compound	space group	theory	mean sound speed [km/s]
Ti4Ta3Mn	Im-3m	ML-r²SCAN	2.19